Values estimated by a neural network for materials that may not exist

NaPbB5O9 (space group P2_1/c, no. 14), substitutional S impurity at the O site (S_O), in the growth that favours it most by ML-r2SCAN with HSE06 band edges (remark: further charges may be stable) → formation energy with Fermi level at valence band top (charge +1) -0.2 eV